Q: What does ML-r2SCAN+U give for orthorhombic CdCrO₄ in Pnma?
A: The energy offset ΔE to the next same-spin valence band is 0.005 eV.

Task: estimate the ML-r²SCAN result for rhombohedral Na₅AgAl₂F₁₂ in R3.
Answer: predicted dE_g^dir/d ln V -1.62 eV

Q: What does ML-r²SCAN give for monoclinic LaNd₃Al₁₆Ag₄ in P2/m?
A: The spectral extent of optical hyperbolicity is 0.000 eV.

Task: estimate the ML-r²SCAN result for orthorhombic Ca₂RhSiSn₄ in Amm2.
Answer: shear sound velocity 2.17 km/s

Q: What does ML-r2SCAN+rVV10 give for cubic CdS(100) with a cubic BaZrO₃(100) overlayer?
A: The interface dipole potential step ΔV is -0.66 eV.

Task: estimate the ML-r²SCAN result for monoclinic Sr₆AuZn in C2/m.
Answer: shear sound velocity 1.58 km/s

Q: What does ML-r2SCAN and HSE06 give for monoclinic Ba₆Ra₃ZnCo₂O₁₈ in P2₁?
A: The wavenumber of the most intense infrared band is 543 cm-1.

Q: What does ML-HSE06 give for InPN2O5 in C2/m?
A: The electronic polarizability is 10.2 Å³ per formula unit.

Task: estimate the ML-r2SCAN+U shifted to the HSE06 gap result for Ca2Sn(OH)6 in P21/c.
Answer: 589 nm birefringence 0.0215

Task: estimate the ML-r²SCAN result for Ca3Zn3Ge2 in Cmcm.
Answer: √⟨v_F²⟩ 4.29 ×10⁵ m/s

Task: estimate the ML-r²SCAN result for tetragonal Al₂Cr₂Pd₂PbO₁₃ in P4₂nm.
Answer: hole DOS mass m_dh 5.4 m_0

Q: What does ML-r²SCAN give for triclinic CaS₂O₇ in P-1?
A: The longitudinal sound velocity v_L is 3.86 km/s.

Task: estimate the ML-r2SCAN+rVV10 result for CuHfSnS3 in Pmma.
Answer: electronic density of states N(E_F) with SO coupling 0.244 per eV per atom

Q: What does ML-r2SCAN shifted to the HSE06 gap give for orthorhombic Cu₂GeO₃ in Cmc2₁?
A: The long-wavelength refractive index is 2.15.

Task: estimate the ML-r²SCAN result for orthorhombic YYbS₃ in Cmcm.
Answer: net spin moment 0.000 μB per atom

Task: estimate the ML-r²SCAN result for monoclinic Mg₄SnP in C2/c.
Answer: reflectance at 650 nm 45.1 %

Q: What does ML-r²SCAN give for orthorhombic La₂AuIn in Pnma?
A: The imaginary dielectric function ε_2 (interband only) at 1.5 eV is 25.7.

Task: estimate the ML-r²SCAN result for cubic YMgPdZn in F-43m.
Answer: Debye temperature θ_D 254 K

Q: What does ML-r2SCAN+U and HSE06 give for hexagonal KCoN₃O₉ in P-6c2?
A: The intensity of the strongest infrared line is 3486 km/mol.

Q: What does ML-r²SCAN give for triclinic Au₃(TeO₃)Cl₃ in P-1?
A: The longitudinal sound velocity v_L is 2.36 km/s.

Task: estimate the ML-r²SCAN result for monoclinic AgSi₂ in P2₁/c.
Answer: electron polaron binding energy E_p 2 meV

Task: estimate the ML-r²SCAN result for hexagonal Hf₃Sc₃B₃C₄ in P6mm.
Answer: universal anisotropy 0.046

Q: What does ML-r²SCAN give for tetragonal Ca₄ErZr₃Ru₃Au in P4/mmm?
A: The electronic density of states N(E_F) with SO coupling is 0.536 per eV per atom.

Q: What does ML-r²SCAN give for rhombohedral Al₁₅Zn₄In₃P₂ in R-3m?
A: The −ε_1/ε_2 at 633 nm is 0.84.